Estimated by a model fitted to DFT

P-6m2 MoP(0001) on Pm-3m ScAl3(111) by ML-predicted r2SCAN+rVV10 → W_sep 4.2 J/m2
tetragonal TiAl(001) grown on cubic ZrRu(100) by ML-predicted r2SCAN+rVV10 → W_sep 5.31 J/m2
CsCl-type PrHg(110) grown on cubic LaMg(100) by ML-predicted r2SCAN+rVV10 → W_sep 1.61 J/m2
P63/mcm Zr5Al3C(0001) on F-43m AlAs(111)B by ML-predicted r2SCAN+rVV10 (remark: this method failed a lab check: work of separation) → W_sep 2.69 J/m2
Os(0001) on Sr-ended SrVO3(001) (cubic perovskite structure) by ML-predicted r2SCAN+rVV10 (remark: this method has passed no lab check, and failed one on pairs that react) → W_sep 1.25 J/m2
cubic NaF(100) grown on monoclinic BiVO4(010) by ML-predicted r2SCAN+rVV10 → W_sep 0.4 J/m2
P63/mmc WB2(0001) on Fm-3m TaC(100) by ML-predicted r2SCAN+rVV10 → W_sep 4.32 J/m2
cubic Ca(111) grown on AlB2-type ThNi2(10-10) by ML-predicted r2SCAN+rVV10 → W_sep 2.75 J/m2
Pm-3m HoMg(100) on Fm-3m Na2O(110) by ML-predicted r2SCAN+rVV10 (remark: this method failed a lab check: work of separation) → W_sep 1.74 J/m2
cubic TiW(100) [bcc (100)] grown on trirutile ZnSb2O6(100) by ML-predicted r2SCAN+rVV10 (remark: this method failed a lab check: work of separation) → W_sep 4.43 J/m2
cubic Sr3SnO(100) grown on tetragonal TaAs(001) by ML-predicted r2SCAN+rVV10 → W_sep 2.04 J/m2
cubic CoSi(100) grown on orthorhombic YGe(001) by ML-predicted r2SCAN+rVV10 → W_sep 2.27 J/m2
hexagonal Hf(0001) grown on face-centered cubic Ag(111) by ML-predicted r2SCAN+rVV10 → W_sep 2.97 J/m2
monoclinic TaSb2(001) grown on rhombohedral LiCoO2(10-14) by ML-predicted r2SCAN+rVV10 (remark: this method failed a lab check: work of separation) → W_sep 2.28 J/m2
Pmmn RuB2(100) on P21/c MoO2(10-1) by ML-predicted r2SCAN+rVV10 → W_sep 2.51 J/m2
ThO2(111)–Au(111) interface by ML-predicted r2SCAN+rVV10 (remark: this method failed a lab check: a work of adhesion's change between two substrates) → W_sep 0.74 J/m2